Estimates for ideal, clean interfaces

formula & method & remark & work of separation [J/m²] \\
\hline
P63/mmc Ti2GaC(0001) on P63/mmc Zr2N2S(0001) & surrogate r2SCAN+rVV10 & this method failed a lab check: work of separation & 3.74 \\
Pmmn Cu3Ge(001) on Pmmn Cu3Al(021) & surrogate r2SCAN+rVV10 & - & 3.12 \\
hexagonal NiSb (0001)/trigonal Er$_{2}$O$_{2}$Se (0001) & surrogate r2SCAN+rVV10 & this method failed a lab check: work of separation & 2.31 \\
hexagonal La (0001)/hexagonal Tm (0001) & surrogate r2SCAN+rVV10 & - & 2.1 \\
cubic NdHg (111)/trigonal MgCl$_{2}$ (0001) & surrogate r2SCAN+rVV10 & this method failed a lab check: work of separation & 0.23 \\
TiSi$_{2}$ (010) (Fddd)/orthorhombic V$_{6}$Si$_{5}$ (110) & surrogate r2SCAN+rVV10 & - & 3.58 \\
trigonal TiSe$_{2}$ (0001)/cubic PtAl (111) & surrogate r2SCAN+rVV10 & - & 1.13 \\
orthorhombic Hf$_{3}$AlN (001)/cubic NdS (100) & surrogate r2SCAN+rVV10 & - & 1.59 \\
rhombohedral PdCoO$_{2}$ (01$\bar{1}$2)/tetragonal Ni$_{2}$B (101) & surrogate r2SCAN+rVV10 & - & 2.61 \\
tetragonal Gd$_{2}$BiO$_{2}$ (001)/rhombohedral Zr$_{3}$O (10$\bar{1}$1) & surrogate r2SCAN+rVV10 & - & 2.77 \\
rhombohedral RbSmSe$_{2}$ (0001)/monoclinic As$_{2}$S$_{3}$ (010) & surrogate r2SCAN+rVV10 & - & 0.32 \\
P21/c NdPO4(001) on I-42d CuAlS2(101) & surrogate r2SCAN+rVV10 & - & 0.8 \\
tetragonal BaO$_{2}$ (001)/orthorhombic NaMgF$_{3}$ (101) & surrogate r2SCAN+rVV10 & - & 1.04 \\
orthorhombic Nb$_{3}$B$_{4}$ (001)/orthorhombic Rb$_{2}$PtS$_{2}$ (001) & surrogate r2SCAN+rVV10 & this method failed a lab check: work of separation & 0.36 \\
orthorhombic InOF (100)/rhombohedral MgAl$_{2}$Se$_{4}$ (0001) & surrogate r2SCAN+rVV10 & - & 0.45 \\
orthorhombic Zr$_{3}$AlN (001)/orthorhombic DyCl$_{3}$ (010) & surrogate r2SCAN+rVV10 & this method failed a lab check: work of separation & 1.39 \\
R-3m Th3N4(0001) on F-43m GaAs(111)B & surrogate r2SCAN+rVV10 & - & 1.34 \\
hexagonal Cd (0001)/tetragonal InGaSb$_{2}$ (100) [zincblende (110)] & surrogate r2SCAN+rVV10 & this method failed a lab check: work of separation & 0.68 \\
Fm-3m Ir2P(100) on Fm-3m Ni(100) & surrogate r2SCAN+rVV10 & - & 5.16 \\
YVO$_{4}$ (110) covered by TiN (001) & surrogate r2SCAN+rVV10 & this method failed a lab check: a work of adhesion's change between two substrates & 1.01 \\
cubic HfO$_{2}$ (111)/hexagonal Li$_{3}$P (0001) & surrogate r2SCAN+rVV10 & - & 0.77 \\
tetragonal Zr$_{3}$Te (110)/cubic ScRh$_{3}$ (110) & surrogate r2SCAN+rVV10 & - & 5.53 \\
LaB$_{6}$ (111) covered by La (111) & surrogate r2SCAN+rVV10 & this method has passed no lab check, and failed one on pairs that react & 1.92 \\
Pnnm InS(100) on P21/c Ca3WO6(10-1) & surrogate r2SCAN+rVV10 & - & 0.61 \\
orthorhombic CrB$_{4}$ (101)/orthorhombic Ba$_{3}$GeO (010) & surrogate r2SCAN+rVV10 & this method failed a lab check: work of separation & 1.13 \\
orthorhombic In$_{4}$Te$_{3}$ (010)/cubic Na$_{3}$OCl (100) & surrogate r2SCAN+rVV10 & - & 0.45 \\
P3112 V6C5(0001) on F-43m GaSb(111)A & surrogate r2SCAN+rVV10 & this method failed a lab check: work of separation & 1.85 \\
TaN-terminated Ta$_{2}$N (11$\bar{2}$1) covered by Co (0001) & surrogate r2SCAN+rVV10 & this method has passed no lab check, and failed one on pairs that react & 4.34 \\
cubic ThGe (100)/trigonal SrMg$_{2}$N$_{2}$ (0001) & surrogate r2SCAN+rVV10 & this method failed a lab check: work of separation & 1.38 \\
P6/mmm AlB2(10-11) on Im-3m Cr(110) & surrogate r2SCAN+rVV10 & - & 4.43 \\
hexagonal Mg (0001)/hexagonal Li$_{3}$P (10$\bar{1}$0) & surrogate r2SCAN+rVV10 & this method failed a lab check: work of separation & 0.49 \\
tetragonal MnGa (001)/hexagonal Sr (10$\bar{1}$1) & surrogate r2SCAN+rVV10 & - & 1.97 \\